Estimates, from a fitted model

For each compound: ML-estimated highest zone-centre phonon frequency [cm⁻¹]; ML-estimated point of fusion [K]; ML-estimated formation enthalpy [eV/atom]; ML-estimated bulk modulus [GPa]
Zn4STe3, 300 1506 -0.69 59
SrEr2Si3O10, 1100 1895 -3.52 123
Lu2FeP2O9, 1100 1610 -3.03 120
NiGeSb2TeSe, 250 921 -0.26 49.3
Si0.93Fe0.07O1.984H0.019 (P42/mnm), 1100 1563 -2.99 242
ScC6S6 (R-3c), 1700 676 -0.02 15.2
NaCa7Al3GaN9, 790 1744 -1.20 103
GdBi3(BO3)4, 1300 1297 -2.30 88
Ba2LaO6Os, 760 2199 -2.71 125
K4BaV2O8, 890 1445 -2.56 41.0
Ge0.92Pb0.08, 290 852 0.04 71
Al0.4851In0.0539V3Te4, 320 1441 -0.53 54
Y2Si0.95B0.05, 320 1908 -0.69 68
tellurium dibromide, 220 495 -0.32 13.2
RbTaPb3O9 (P-6c2), 780 1393 -1.60 66
thallium(III) sulfide, 390 663 -0.24 23.9
hexagonal SrReBr9 (P6_3/mmc), 300 498 -0.90 11.2
MnNiS6Y2, 360 1371 -1.52 69
LaV0.4Sb0.6O4, 840 1777 -2.90 113
Al2Si2O7, 1200 1817 -3.27 163
Rb2MgS2, 330 1182 -1.52 25.2
TmSn0.99Ge0.01Pt, 200 1950 -1.11 125
F4PbZn, 450 980 -2.48 68
TiFeBi0.89Nd0.11PbO6, 710 1316 -2.02 97
Mg3B6H16O20, 3700 705 -1.88 49.8
ZnBiAsO5, 900 1188 -1.55 69
Ge2NaO6Ta, 920 1449 -2.30 83
LiSiSeN, 900 1300 -1.11 67
MnN2C2, 2200 771 0.06 40.5
HoSiBiO5, 970 1644 -2.82 108
AgSb4Pt (P2/c), 190 972 -0.24 89
HoAl12Ru4 (Im-3), 430 1712 -0.58 135